Estimates, from a fitted model

For each compound: ML-estimated Debye temperature Θ_D [K]; ML-estimated formation enthalpy [eV/atom]
BLuO4: 452, -2.9
P63mc BiCoAg: 180, 0.17
ScPd2Ge: 264, -0.9
LaSr0.1Ba0.9NiO4: 352, -2.7
WSmGe3: 288, -0.44
Ni5HoDyGdNdTb: 217, -0.37
Re2Mo3B3: 540, -0.36
F-43m WSnAg6Se8: 144, -0.26
Na2Ti2Nb2O: 311, -0.71
FeSeI: 166, -0.35
Rb8Ni0.5Ta0.5Mg5Pb: 117, -0.02
ZrCoAs: 440, -0.9
W2Mo2SrS10: 273, -0.9
SmS2: 315, -2.0
Ba0.92Ni4Sb9.17Sn2.83: 256, -0.32
Li6Sr3Mg6Ge8Sn2: 339, -0.45
LaCuGe3: 297, -0.54
TlGe: 130, 0.09
Ca2CoAg2Se2O2: 236, -1.5
Al3Mg2B2N3: 721, -0.9
YSiCFe2: 485, -0.53
half-Heusler PbNiZr: 328, -0.54
SnMnMgLiSb3: 221, -0.34
Cr2ZnMn2P6: 513, -0.48
PbGd: 175, -0.70
Zr2Ni0.16Fe0.84: 251, -0.21
Pmn21 Bi2Mo: 175, 0.15
Mg3Bi1.98Te0.02: 172, -0.33
Ca0.14Ba0.86Pd3P: 211, -0.8
P42/mnm Mn0.56Mo0.44: 422, -0.03
Cd0.95I0.05: 174, -0.05
In4CdAs4S: 226, -0.37